# Values estimated by a neural network for real and hypothetical materials

intermetallic RhPt$_{15}$Zn$_{4}$ [P4/mmm] / ML-DFT (r2SCAN) / interband ε2 (1.25 eV) 46.1